Machine-learning estimates, not calculations

compound, case, functional, remark, transition level above valence band (0/-1) [eV]
Si (silicon), defect pair of a substitutional Ga atom and a substitutional Pd atom (Ga_Si–Pd_Si), surrogate DFT-HSE06, shallow levels aren't counted, 0.78